Note: every value here is a machine-learned estimate of the named method's result; none was calculated or measured. Some random noise has been added.

Applied to Fe(110) in contact with HfC(001) across an interface containing Si at an areal density of 6.7 nm^-2 (remark: this method has passed no lab check, and failed one on pairs that react), surrogate r2SCAN+rVV10 gives the relaxed work of separation (cost per unit area of detaching the film, with the impurity on the more favourable face) as 2.6 J m-2.
In the surrogate HSE06 hybrid DFT description of Cd on Si's site next to Hf on Ge's site in zinc-blende SiGe (F-43m, an ordered alloy), the binding energy Eb (neutral pair from neutral constituents, energy released on pairing) is 1.0 eV.
What does surrogate HSE06 hybrid DFT give for the complex binding energy for neutral defects (positive if bound) of Ag on Si's site next to Ca on Si's site in zinc-blende SiGe (F-43m, an ordered alloy)? 0.7 eV.
For the complex binding energy for neutral defects (positive if bound) of the O–Au complex (O_i–Au_i) in Si-I, surrogate HSE06 hybrid DFT yields 0.5 eV.
Using surrogate r2SCAN meta-GGA, we find that the dopant segregation energy for the C_i defect located at the Si(100)/LaC2 boundary (remark: an idealized interface) is about -3.36 eV.
Result for the interface between Co(0001) and Y2SiO5(-111) containing a sheet density of 2.6e14 O atoms per cm² (remark: this method failed a lab check: a work of adhesion's change between two substrates), surrogate r2SCAN+rVV10 level, relaxed work of adhesion: 1.3 J m-2.
What does surrogate HSE06 hybrid DFT give for the binding energy (positive if they attract) (between neutral defects) of a Nᵢ-Scᵢ pair in corundum (alumina)? about 6.7 eV.
Going by surrogate HSE06 hybrid DFT, the binding energy (positive if they attract) (between neutral defects) for the Nb_i–Ba_Ge complex in zincblende GeSi (an ordered alloy) should be 2.6 eV.
Surrogate r2SCAN meta-GGA | W(110) bonded to N-terminated tungsten carbide-type TaN(10-12) with H at a dose of 7.0e14 cm^-2 in between (remark: not checked against measurements) | relaxed adhesion energy (work per area to split the interface, minimized over which surface keeps the impurity) | about 2.3 J m-2
Within surrogate HSE06 hybrid DFT, the binding energy of the complex for neutral defects (energy cost of separating the pair) for a vacancy of Si next to interstitial Au in zinc-blende SiGe (F-43m, an ordered alloy) comes to about 3.21 eV.
Surrogate HSE06 hybrid DFT | a cadmium-for-silicon substitution next to copper in an interstitial position (Cd_Si–Cuᵢ) in zinc-blende Si₀.₅Ge₀.₅ (long-range-ordered alloy) | binding energy (positive if they attract) (between neutral defects) | 1.87 eV
The pair binding energy for neutral defects (energy released on pairing) for the (Y_Si–Ni_i) defect complex in zincblende SiGe (F-43m, an ordered alloy), according to surrogate HSE06 hybrid DFT, is 1.9 eV.
The surrogate HSE06 hybrid DFT data give the binding energy (positive if they attract) (between neutral defects) for a substitutional Ru atom paired with a Na interstitial defect in diamond-cubic Ge (Fd-3m, #227) as 1.0 eV.
